Surrogate-model predictions

| Crystal | Method | Remark | Work of separation [J/m²] |
|---|---|---|---|
| Fm-3m Ni(111) on P4/nmm PbBrF(001) | ML-r2SCAN+rVV10 | this method failed a lab check: work of separation | 0.64 |
| B2 TbMg (111) on a hexagonal NbSi2 (0001) substrate | ML-r2SCAN+rVV10 | - | 2.59 |
| MoSi2-type TaNi2 (001) on a hexagonal Ru (10-10) substrate | ML-r2SCAN+rVV10 | - | 5.05 |
| CsCl-type PrCd (111) on a trigonal HfS2 (0001) substrate | ML-r2SCAN+rVV10 | this method failed a lab check: work of separation | 1.4 |